Estimates for ideal, clean interfaces

Fm-3m Cu(100) on P21/m ZrSe3(001) was studied in ML-predicted r²SCAN+rVV10 (remark: this method failed a lab check: work of separation), where its work of separation equals 1.3 J/m².

Within ML-predicted r²SCAN+rVV10, a WSi2(110)/KLaTe2(0001) junction (remark: this method failed a lab check: work of separation) is found to have a work of separation of 0.4 J/m².

Within ML-predicted r²SCAN+rVV10, a PtAl(110)/AlInAs2(100) [zincblende (110)] junction (remark: this method failed a lab check: work of separation) is found to have a work of separation of 1.8 J/m².

a PrScO3(100)/AlP(110) junction was studied in ML-predicted r²SCAN+rVV10, where its work of separation equals 1.9 J/m².